Estimates, from a fitted model

For each compound: ML-estimated thermal conductivity [W/(m K)]; ML-estimated Debye temperature [K]; ML-estimated shear modulus [GPa]
KBi₇O₁₁ = 1.07 223 25.7
NiBiSCl2 = 0.97 201 19.5
Ho₆NiTe₂ = 2.73 191 27.0
SrTe₂Ga₄Se₅ = 0.72 206 18.8
GdAsSe2O = 1.55 221 27.0
NaLaGeS₄ = 1.28 242 16.9
Ce0.8La0.2Cd0.7Sb2 = 0.88 204 29.7
Mg₅In₂Se₈ (space group F4̄3m, no. 216) = 2.74 223 15.9
Hf₃Co₃As₄ = 3.40 348 85
Zn₈P₃Ag₃Se₈S₆ = 0.69 245 22.6
YbZn₂Bi₂ = 1.92 164 19.4
YbGa3Cu4O10 = 3.57 457 61
Cs₃Bi₂Br₆Cl₃ (space group P3̄m1, no. 164) = 0.225 127 7.2
scandium pyrogermanate = 7.2 564 66
ZnVIr₂ = 24.7 326 103
MgBiSBr₂ (space group Cmcm, no. 63) = 0.69 183 15.4
HfBr4 = 0.90 118 6.7
LiY₀.₈Lu₀.₂F₄ (space group I4₁/a, no. 88) = 4.72 410 35.7
Cd₂SiS₄ (space group Pnma, no. 62) = 1.48 254 20.1
DyAgAs2 = 16.8 257 40.9
BaAl₂GeS₆ = 1.01 292 21.5
Ga₂ReO₅ = 5.9 481 84
Sn₀.₂Ti₀.₈O₂ = 5.7 698 103
Li₂DyS₃ = 2.39 329 30.2
Cu₀.₄₅Ag₀.₅Al₀.₀₄In₀.₉₆Te₂ = 1.47 175 16.8
Ta₀.₉₅Mo₀.₀₅C₀.₉₉₆ = 41.6 591 218
Rb4Mg10Ge3O18 = 2.63 492 50
Ca0.01Pr1.99O3 = 2.91 342 47.0
EuAl₂Te₄ = 1.13 178 16.2
SrFPbSbS3 = 0.72 211 20.4
NaAl₀.₉₅In₀.₀₅Se₂ = 1.19 214 12.6